Neural-network predictions for real and hypothetical materials (not simulated directly).

crystal & symmetry & case & method & ionization energy [eV] \\
\hline
Ba$_3$Nb$_2$O$_2$(PO$_4$)$_4$(001) slab & P$\bar{1}$ & from the bulk band edges & ML-HSE06 hybrid DFT & 7.81 \\
MnWO3 & C2/c & (110) facet, from the bulk band edges & ML-r²SCAN+U & 4.79 \\
Ta$_9$VO$_{25}$(114) slab & I$\bar{4}$ & from the bulk band edges & ML-r2SCAN meta-GGA & 8.06 \\
Pb6O4(AlO3)(NO3) & Pmmn & (011) surface, from the bulk band edges & ML-HSE06 hybrid DFT & 6.11 \\
RuBe$_2$As$_{12}$(110) slab & C2/c & from the bulk band edges & ML-r2SCAN meta-GGA & 4.92 \\
Ca$_3$Cu$_2$Mn$_2$As$_4$(0001) slab & P$\bar{3}$m1 & from the bulk band edges & ML-HSE06 hybrid DFT & 2.95 \\
RaSc$_2$O$_4$(130) slab & Cmcm & from the bulk band edges & ML-r2SCAN meta-GGA & 4.26 \\
MgCoAlO$_4$(110) slab & P4$_1$22 & from the bulk band edges & ML-HSE06 hybrid DFT & 6.86 \\
Sr$_4$In$_2$Te$_2$O$_5$(001) slab & P4/mbm & from the bulk band edges & ML-HSE06 hybrid DFT & 6.11 \\
platinum diselenide(100) slab & C2/c & from the bulk band edges & ML-HSE06 hybrid DFT & 5.83 \\
V$_2$WO$_6$(310) slab & P4$_2$/mnm & from the bulk band edges & ML-r²SCAN+U & 5.87 \\
TiCrIn$_2$F$_8$ (-111) surface & No. 2 & from the bulk band edges & ML-HSE06 hybrid DFT & 5.46 \\
CoGaAl$_2$O$_6$(31$\bar{1}$) slab & Cm & from the bulk band edges & ML-HSE06 hybrid DFT & 8.15 \\
Na$_2$PaO$_2$(AsO$_4$) & C2/c & (100) slab, from the bulk band edges & ML-r2SCAN meta-GGA & 5.87 \\
La$_3$Cd$_3$Ge$_2$SbO$_{14}$(02$\bar{2}$1) slab & P321 & from the bulk band edges & ML-HSE06 hybrid DFT & 7.33 \\
ThSiS4 & I41/amd & (112) surface, from the bulk band edges & ML-r2SCAN meta-GGA & 6.59 \\